Calculated results with some random noise added

Calculations on interstitial F [+1] in GeO2 (α-quartz) with approximate r2SCAN yield an energy barrier for diffusion (excluding formation) (along [0 0 1]) of 0.93 eV. Calculations on Y_Zr–V_Zr pair [-5] in ZrO2 (monoclinic) with approximate HSE06 (remark: The guest and the vacancy have formal charges of one sign, so they may repel, and be kept together only by the definition) yield a long-range migration barrier (along [0 0 1]) of 2.33 eV.